ML estimates for real and hypothetical materials:

According to ML-r2SCAN, Cu at infinite dilution in bcc W has a solution energy relative to the elemental solute of 1.63 eV.

According to ML-r2SCAN, Ru at infinite dilution in fcc Ni has a solution energy relative to the elemental solute of 0.54 eV.

According to ML-r2SCAN, Ga at infinite dilution in fcc Au has a solution energy relative to the elemental solute of -0.22 eV.

At the ML-r2SCAN level, Si at infinite dilution in Mg (Fm-3m) shows a solution energy relative to the elemental solute of 0.09 eV.

According to ML-r2SCAN, a dilute Ir solute in Zn (Fm-3m) has a solution energy relative to the elemental solute of -0.64 eV.

At the ML-r2SCAN level, Te at infinite dilution in Ir (Fm-3m) shows a solution energy relative to the elemental solute of 2.58 eV.

At the ML-r2SCAN level, a dilute Ti solute in Cu (Fm-3m) shows a solution energy relative to the elemental solute of 0.26 eV.

According to ML-r2SCAN, a dilute Al solute in Zr (P6/mmm) has a solution energy relative to the elemental solute of -0.75 eV.

At the ML-r2SCAN level, Mo at infinite dilution in Al (Fm-3m) shows a solution energy relative to the elemental solute of -0.88 eV.

At the ML-r2SCAN level, Mn at infinite dilution in Ru (Im-3m) shows a solution energy relative to the elemental solute of -0.25 eV.

According to ML-r2SCAN, Ag at infinite dilution in Pt (P63/mmc) has a solution energy relative to the elemental solute of 0.10 eV.

According to ML-r2SCAN, Mn at infinite dilution in fcc Li has a solution energy relative to the elemental solute of 0.65 eV.

According to ML-r2SCAN, Ni at infinite dilution in Sn (Im-3m) has a solution energy relative to the elemental solute of 0.49 eV.

At the ML-r2SCAN level, Ga at infinite dilution in Ta (Im-3m) shows a solution energy relative to the elemental solute of -0.40 eV.

According to ML-r2SCAN, Cu at infinite dilution in Hf (P63/mmc) has a solution energy relative to the elemental solute of 0.66 eV.

According to ML-r2SCAN, Sb at infinite dilution in Ti (P63/mmc) has a solution energy relative to the elemental solute of -1.33 eV.

According to ML-r2SCAN, a dilute Al solute in Ag (Fm-3m) has a solution energy relative to the elemental solute of -0.16 eV.

At the ML-r2SCAN level, a dilute Mn solute in Rh (Fm-3m) shows a solution energy relative to the elemental solute of -0.84 eV.

According to ML-r2SCAN, S at infinite dilution in alpha-Cr has a solution energy relative to the elemental solute of 1.29 eV.

According to ML-r2SCAN, Fe at infinite dilution in Nb (Im-3m) has a solution energy relative to the elemental solute of 0.38 eV.

At the ML-r2SCAN level, Ru at infinite dilution in Sc (P63/mmc) shows a solution energy relative to the elemental solute of -0.34 eV.

At the ML-r2SCAN+rVV10 level, a dilute Ir solute in Bi (R-3m) shows a solution energy relative to the elemental solute of 1.92 eV.

According to ML-r2SCAN+rVV10, a dilute substitutional B atom (B_C) in C (P63/mmc) has a solution energy relative to the elemental solute of 1.04 eV.